Calculated results with some random noise added

crystal  symmetry  case  theory  remark  result
polar orthorhombic HfO2  -  Y replacing a Hf atom next to Zr substituting for Hf  approximate HSE06  -  +1/0 level, VBM-referenced 0.67 eV
zinc-blende GaP  F-43m  S on P's site next to a vacancy of Ga  approximate HSE06  v_Ga can rearrange into a lower defect  binding energy of the 0 complex 1.78 eV
cubic BAs  F-43m  nearest-neighbor pair of a missing B atom and As in place of one B atom  approximate HSE06  -  binding energy (positive if they attract) (between neutral defects) 2.44 eV
4H-SiC  -  P_C-C_i complex  approximate HSE06  -  binding energy of the complex formed via P_C(+1) + C_i(+1) → P_C–C_i(+2) -0.13 eV
HfZrO4  Pc  H_i-H_i pair, an ordered alloy  approximate HSE06  -  pair binding energy at total charge -2 0.19 eV
c-BN  -  1NN complex of a vacancy on the N sublattice with the H_i defect  approximate HSE06  v_N–H_i can rearrange into a lower defect; v_N can rearrange into a lower defect  charge-conserving binding energy for v_N(+1) + H_i(-1) → v_N–H_i(0) 4.79 eV
crystalline InGaZnO4, with Ga and Zn ordered in rows  -  N_O-Zn_Ga pair  approximate HSE06  the host may rearrange around N_O–Zn_Ga(+2)  binding energy evaluated at mid-gap -0.05 eV
TiO2  -  Hf_Ti–V_Ti complex in charge state -4, rutile  approximate HSE06  -  energy barrier for diffusion (excluding formation) (along [0 0 1]) 2.38 eV
wurtzite BeO  -  complex of a Li_Be substitution and Li at a Be site  approximate HSE06  -  0/-1 level, VBM-referenced 1.18 eV
Al2O3  -  Zn(Al) diffusing via V(Al) carrying total charge -4, corundum  approximate r2SCAN  The guest and the vacancy have formal charges of one sign, so they may repel, and be kept together only by the definition  migration barrier (along [1 2 -1]) 2.28 eV
wurtzite GaN  -  substitutional Sc on the Ga sublattice diffusing with a Ga vacancy in the -3 charge state  approximate r2SCAN  -  rate-limiting migration barrier (within the (0 0 1) plane) 1.76 eV
monoclinic ZrO2  -  Si occupying one Zr site and one N atom in place of a host O atom side by side  approximate HSE06  N_O–Si_Zr(+4) has rearranged away from the named sites  E(+4/+3) − E_VBM 1.03 eV
α-Ge  -  P on Ge's site next to Sb on Ge's site  approximate HSE06  -  charge-neutral pair binding energy 0.08 eV
GeO2  P3121  diffusing C interstitials in the 0 charge state, α-quartz  approximate r2SCAN  -  migration barrier (along [0 0 1]) 2.82 eV
Au  Fm-3m  vacancy-mediated Ru diffusion, fcc, on Au's site, paired with a vacancy of Au  approximate r2SCAN  -  energy barrier for diffusion (excluding formation) (in all three dimensions) 1.37 eV
ZrSiO4  I41/amd  H atom at an interstitial site  approximate HSE06  -  transition level for +1/-1 relative to the VBM 4.82 eV